formula & space group & case & functional & E_surf [J/m^2] \\
\hline
Pd4S3(010) slab & Pnma, no. 62 & - & ML-r2SCAN+rVV10 & 1.01 \\
B31WTe16S32(20-1) slab & Cm, no. 8 & - & ML-r2SCAN+rVV10 & 0.26 \\
CoGaGe(001) slab & P2_1/m, no. 11 & - & ML-r2SCAN meta-GGA & 0.98 \\
Sc6Ag5Au & Cmmm & (100) surface & ML-r2SCAN meta-GGA & 1.26 \\